Estimated by a model fitted to DFT

We ran ML-estimated HSE06 on Nb on Hf's site next to Ti on Hf's site in baddeleyite-type HfO2 and found that its charge-conserving binding energy for Nb_Hf(-1) + Ti_Hf(-1) → Nb_Hf–Ti_Hf(-2) is -0.17 eV.
When the B_C substitutional defect immediately neighbouring La on the Si sublattice in 4H-SiC is calculated with estimated HSE06, the binding energy when E_F lies at mid-gap is 0.3 eV.
When the nearest-neighbour pair of Cr at an interstitial site and one C atom in place of a host As atom in zinc-blende GaAs is calculated with estimated HSE06, the reaction energy gain for C_As(-1) + Cr_i(+1) → C_As–Cr_i(0) is 0.53 eV.